Learned estimates of DFT results (not simulated directly).

orthorhombic strontium tin selenide SrSnSe2 (Pmn21, #31), (120)-oriented surface; ML-r²SCAN+rVV10; VBM depth below vacuum: 4.2 eV
cubic zinc scandium oxide ZnSc2O4 (Fd-3m, #227), (331)-oriented surface; ML-r2SCAN; VBM depth below vacuum: 5.4 eV
orthorhombic NbPO4 (Pnna, #52), (010)-oriented surface; ML-r2SCAN; VBM depth below vacuum: 5.7 eV
monoclinic Li2ZnCTe4 (Pc, #7), (010)-oriented surface; ML-r2SCAN; VBM depth below vacuum: 5.3 eV
tetragonal BiOF (P4/nmm, #129), (211)-oriented surface; ML-PBEsol; VBM depth below vacuum: 6.1 eV
tetragonal potassium lithium mercury sulfide KLiHgS2 (I-4m2, #119), (100)-oriented surface; ML-r2SCAN; VBM depth below vacuum: 5.2 eV
orthorhombic sodium lanthanum rhenium nitride Na2LaReN4 (Pmn21, #31), (110)-oriented surface; ML-r²SCAN+rVV10; VBM depth below vacuum: 3.5 eV
tetragonal sodium manganese gallium sulfide NaMnGaS3 (I-42d, #122), (110)-oriented surface; ML-r2SCAN; VBM depth below vacuum: 5.5 eV
Li2VBi2S4I6 (Cmme), (110) surface; ML-r2SCAN; VBM depth below vacuum: 5.9 eV
YAP (YAlO3), (100)-oriented surface; ML-r2SCAN; VBM depth below vacuum: 6.5 eV
monoclinic Cs2TaB3O8 (C2/c, #15), (31-1)-oriented surface; ML-r²SCAN+rVV10; VBM depth below vacuum: 5.6 eV
monoclinic Cs4Ni2Te5S (Pm, #6), (10-1)-oriented surface; ML-r²SCAN+rVV10; VBM depth below vacuum: 3.1 eV
1:2 ordered perovskite Ba3CaNb2O9, (01-12)-oriented surface; ML-r2SCAN; VBM depth below vacuum: 5.5 eV
orthorhombic BSeBr (Pca21, #29), (010)-oriented surface; ML-r²SCAN+rVV10; VBM depth below vacuum: 6.4 eV
tetragonal Li2CdSiS4 (I-42m, #121), (001)-oriented surface; ML-r2SCAN; VBM depth below vacuum: 5.2 eV
trigonal barium magnesium oxide BaMgO2 (P3121, #152), (10-12)-oriented surface; ML-r2SCAN; VBM depth below vacuum: 3.4 eV